ML estimates for real and hypothetical materials (not first-principles results)

SnFe2ThSrC7 (space group Amm2)
functional: ML-DFT-HSE06
estimated band gap: 0.00 eV

SbAsS3 (space group P21/c), (110) surface
functional: ML-r²SCAN+D4
valence band maximum below the vacuum level: 5.88 eV

Li4Fe2Te2Pd2O3F12 (space group P42nm)
functional: ML-r²SCAN+U
electron band mass: 3.7 m_0

Mo3Si–ZnTe(001) interface
functional: ML-DFT-r2SCAN
interface energy E_int: 1.73 J/m2

AuRb2Br7 (space group I4/mmm)
functional: ML-r²SCAN+rVV10
effective mass of holes: 1.01 m_0

a-As35Sb21Te44 (at.%)
functional: ML-r²SCAN+D3
remark: a learned potential made the glass
energy of formation: 0.08 eV per atom

ReLi3H8 (space group I-42m)
functional: ML-r²SCAN+rVV10
modulus of elasticity in shear: 28.3 GPa

PdRb4P2S8 (space group P-1)
functional: ML-r²SCAN+rVV10
bulk elastic modulus: 17.8 GPa

Ga11Ti30Y5Sb10 (space group I4/mcm)
functional: ML-DFT-r2SCAN
modulus of elasticity in shear: 64 GPa

a-HfSiO4–GaPt interface
functional: ML-DFT-r2SCAN
remark: a learned potential made the glass; this method failed a lab check
metal gate effective work function: 4.50 eV

HgCs2S2 (space group I4/mmm)
functional: ML-r²SCAN+rVV10
effective mass of holes: 2.18 m_0

scandium sesquisulfide (space group R-3m), Ir_Sc center
functional: ML-r²SCAN+rVV10 with HSE06 band edges
remark: further charges may be stable
(0/-) defect level above the top of the valence band: 1.71 eV

yttrium (space group P63/mmc), Hf in dilute solid solution
functional: ML-DFT-r2SCAN
heat of solution ΔH_sol from the pure element: 0.67 eV

ordered Mg0.5Cd2.5As2 (space group I41/a), (001) surface, from the bulk band edges
functional: ML-DFT-HSE06
valence band maximum below the vacuum level: 4.64 eV

ZnRuHf6 (space group I4/mmm)
functional: ML-DFT-r2SCAN
E_f: -0.22 eV per atom

NiCo2 (space group P63/mmc), (20-23) surface
functional: ML-DFT-r2SCAN
surface formation energy: 2.53 J/m2

Sn3AgTl3Li2Se6 (space group P21/m)
functional: ML-r²SCAN+rVV10
modulus of elasticity in shear: 15.1 GPa

Mo4ZrAg4O16 (space group I41/a)
functional: ML-DFT-r2SCAN
effective mass of holes: 7.3 m_0

Au3PdLa2 (space group Fmmm)
functional: ML-DFT-r2SCAN
estimated band gap: 0.00 eV

junction between Si0.03125Ge0.96875 and Si0.125Ge0.84375S0.03125, coherently strained to (001)-oriented GaAs
functional: ML-HSE06 + SOC
remark: this method failed a lab check
E_v(first layer) - E_v(second layer): 0.11 eV

copper tetraborate (space group I-42d)
functional: ML-r²SCAN+U, with HSE06's ε∞
static k value: 7.2

BiGaB2O6 (space group P43212)
functional: ML-DFT-r2SCAN
optical dielectric constant calculated with r2SCAN: 3.96

amorphous Al52Si40Sc8 oxide
functional: ML-DFT-r2SCAN
remark: a learned potential made the glass
estimated band gap including tail states: 4.36 eV

LaCoInO5 (space group R-3)
functional: ML-DFT-HSE06
clamped-ion dielectric permittivity ε(∞): 5.86

Al2InBeSbSe4 (space group P1)
functional: ML-r²SCAN+rVV10
bulk elastic modulus: 46.1 GPa

CrBiO4F (space group P21/c)
functional: ML-r²SCAN+U
modulus of elasticity in shear: 23.2 GPa

a-Ta2O5–SiO2–GeO2 (56.2 mol% Ta2O5, 29.7 mol% SiO2, 14.1 mol% GeO2)
functional: ML-r²SCAN+rVV10
remark: a learned potential made the glass
Young's modulus: 83 GPa

Nb3Au–Ga2AsSb(110) interface
functional: ML-r²SCAN with HSE06 band edges
remark: this method failed a lab check
Schottky barrier Φ_n: 0.10 eV

Ti2TaN5 (space group Pbca)
functional: ML-DFT-r2SCAN
E_f: -1.30 eV per atom

La3SnB4Ir2Rh4 (space group Fmmm)
functional: ML-DFT-r2SCAN
unscreened plasma frequency: 2.73 eV

Ga5YCu2 (space group P4/mmm), (112) surface
functional: ML-DFT-r2SCAN
workfunction: 4.18 eV

Sn2Cl4 (space group P21/c)
functional: an ML model of an optimally tuned hybrid
estimated band gap: 4.46 eV